Machine-learning estimates, not calculations

| compound | symmetry | case | theory | result |
|---|---|---|---|---|
| ZrSiO4 | I41/amd | F_O-Sc_Si pair | ML-estimated HSE06 | binding energy (positive if they attract) (F_O(+1) + Sc_Si(+1) → F_O–Sc_Si(+2)) 0.47 eV |
| wurtzite GaN | - | Ba on Ga's site next to Na on Ga's site | surrogate HSE06 | binding energy of the neutral pair 1.4 eV |
| monoclinic HfO2 | P21/c | Ti_Hf-Cu_i pair | ML-predicted HSE06 | binding energy at E_F = the host's own trapped hole's level 0.32 eV |
| w-AlN | - | Li on Al's site next to Sn on Al's site | ML-predicted HSE06 | charge-conserving binding energy for Li_Al(+1) + Sn_Al(+1) → Li_Al–Sn_Al(+2) -0.17 eV |
| alpha-quartz SiO2 | P3221 | Zn_Si-Zr_Si pair | ML-estimated HSE06 | binding energy (positive if they attract) (Zn_Si(-2) + Zr_Si(0) → Zn_Si–Zr_Si(-2)) 0.04 eV |
| 3C-SiC | - | complex of Br replacing a C atom and S substituting for C | estimated HSE06 | binding energy of the +2 complex -0.42 eV |
| diamond | - | Sn replacing a C atom paired with interstitial Cu | ML-predicted HSE06 | neutral-state association energy 0.05 eV |
| zincite (ZnO) | - | single Be atom replacing Zn and In on the Zn sublattice on neighbouring sites | estimated HSE06 | reaction energy gain for Be_Zn(0) + In_Zn(+1) → Be_Zn–In_Zn(+1) 0.09 eV |
| zinc-blende InP | - | gallium at a phosphorus site next to interstitial manganese | estimated HSE06 | binding energy with pair and constituents neutral 1.54 eV |
| Hf0.5Zr0.5O2 in hafnia's polar orthorhombic form, with Hf and Zr in alternate (001) planes | - | complex of a boron atom occupying a zirconium site and substitutional iron on the zirconium sublattice | ML-estimated HSE06 | binding energy (positive if they attract) (B_Zr(0) + Fe_Zr(+1) → B_Zr–Fe_Zr(+1)) 0.6 eV |
| bixbyite In2O3 | - | Na_In-Zr_In complex | ML-HSE06 | binding energy (Fermi level at mid-gap) 1.02 eV |
| h-BN | - | nearest-neighbor pair of Y in place of one B atom and Y replacing a B atom | surrogate HSE06 | charge-conserving binding energy for Y_B(-1) + Y_B(-1) → Y_B–Y_B(-2) 0.74 eV |
| beta-Si3N4 | P63/m | vacancy on the Si sublattice directly beside the Br_N substitutional defect | ML-predicted HSE06 | binding energy (positive if they attract) (Br_N(0) + v_Si(-4) → Br_N–v_Si(-4)) 3.07 eV |
| alpha-Al2O3 | R-3c | Cl_O-Li_i complex | surrogate HSE06 | pair binding energy at total charge 0 1.34 eV |
| diamond-cubic Ge | - | Ga on Ge's site next to interstitial Mn | ML-HSE06 | neutral complex dissociation energy 1.13 eV |
| diamond cubic Si | Fd-3m | S at a site normally held by Si adjacent to the Cu interstitial | surrogate HSE06 | binding energy for all-neutral constituents 1.14 eV |
| monoclinic ZrO2 | - | Cd_Zr substitutional defect with N on the O sublattice as its nearest neighbour | surrogate HSE06 | binding energy of the pair in charge state -1 1.03 eV |
| crystalline InGaZnO4, with Ga and Zn ordered in rows | - | complex of Ga substituting for Zn and an extra, interstitial H atom | surrogate HSE06 | fixed-charge binding energy (q = +2) -0.49 eV |
| zinc-blende GaP | F-43m | Ca on Ga's site next to Ge on Ga's site | surrogate HSE06 | complex binding energy with E_F at mid-gap 0.4 eV |
| zinc-blende GaAs | - | Zn_Ga-N_i complex | ML-predicted HSE06 | fixed-charge binding energy for Zn_Ga(-1) + N_i(+1) → Zn_Ga–N_i(0) 0.65 eV |
| β-Ga2O3 | - | interstitial Cr beside an extra, interstitial C atom | ML-estimated HSE06 | complex binding energy, C_i(+1) + Cr_i(+2) → C_i–Cr_i(+3) -0.46 eV |